Properties predicted by machine learning for materials that may not exist.

[ML-r2SCAN+rVV10] Fr2TiAs2 in Ibam, orthorhombic, (010) face: surface energy = 0.21 J/m2
[ML-HSE06 + SOC] GaP0.0625As0.9375/Hg0.375Mg0.625S0.4375Se0.5625 heterojunction, coherently strained to (001)-oriented InP (remark: this method failed a lab check): hole barrier from the first layer into the second = 1.28 eV
[an ML model of the study of adsorption in HSE06 (starting from r2SCAN's structures)] LaPt2As2 in P4/nmm, tetragonal, (102) face: adsorption energy of O by HSE06 = 0.10 eV
[ML-r2SCAN] Zr5Hg2Al in I4/mmm, (100) surface: surface energy = 1.64 J/m2
[an ML model of a learned potential] Si0.71Sc0.2Y0.09O1.855 glass: density = 2.70 g/cm³
[ML-PBEsol+U] MnV5O12 in C2, monoclinic: static dielectric constant = 12.1
[ML-HSE06 + SOC] AlSb/Ga0.625Al0.375Sb heterojunction, coherently strained to (001)-oriented In0.625Al0.375As (remark: this method failed a lab check): electron barrier from the first layer into the second = 0.08 eV
[ML-r2SCAN+U] TiGeVO6 in Amm2, orthorhombic: electron effective mass = 4.0 m_e
[ML-r2SCAN] Ti2Co3 in I4/mmm: resistivity at 300 K = 16.2 μΩ cm
[ML-PBEsol] Th3P in Pnma, orthorhombic, (001) face: work function = 3.23 eV
[ML-HSE06] CaV2O(PO4)2 in Pnma, orthorhombic: electronic permittivity = 3.20
[ML-r2SCAN+rVV10] V (110)/Re-ended ReB2 (0001) (rhenium diboride type) interface (remark: this method failed a lab check): work of separation = 5.87 J/m²
[ML-r2SCAN+rVV10] bilayer SiSb2Te4 (remark: this method failed a lab check): work of separation = 0.329 J/m²
[an ML model of the study of adsorption in HSE06+D4 (starting from r2SCAN's structures)] LiRh2Al in I4/mmm, tetragonal, (112) face: adsorption energy of H by HSE06+D4 = -1.13 eV
[ML-r2SCAN+rVV10] CuPd (110)/Ti-ended Ti2SnC (0001) (211 MAX type) interface (remark: this method failed a lab check): work of separation = 4.87 J/m²
[an ML model of the study of adsorption in HSE06+D4 (starting from r2SCAN's structures)] Rb3AuO in Pnma, (210) surface: adsorption energy of F by HSE06+D4 = -1.09 eV
[ML-r2SCAN with HSE06 band edges] CuAl3P2Se2 in P-4m2, tetragonal, Co substituting for Cu (remark: further charges may be stable): transition level above valence band (+1/0) = 1.05 eV
[ML-r2SCAN+rVV10 with HSE06 band edges] trirubidium antimonide in P63/mmc, hexagonal, O substituting for Sb (remark: further charges may be stable): transition level above valence band (+1/0) = 0.58 eV
[ML-r2SCAN with hybrid band edges] amorphous Ga0.6Nb0.4O1.9 on GaN (remark: a learned potential made the glass; this method failed a lab check): electron barrier = 1.21 eV
[ML-r2SCAN] Dy2Pd2Cd in P4/mbm, tetragonal: mean linear thermal expansion at 300 K = 13.2 ppm/K
[ML-r2SCAN] SiBOxNy glass (Si:B = 95:5, O:N = 17:83) (remark: a learned potential made the glass): static dielectric constant = 7.8
[ML-r2SCAN] TaIr2 in Immm, orthorhombic, neutral missing Ta atom, tantalum-rich environment: formation energy = 3.49 eV
[ML-HSE06] CdHf2O5 in Cmcm, orthorhombic, Si substituting for Hf (remark: further charges may be stable): transition level above valence band (0/-1) = 4.61 eV
[ML-r2SCAN+rVV10 with HSE06 band edges] C2/c BiVO4(010) on F-43m BP(111)B: valence offset (film less substrate) = -2.31 eV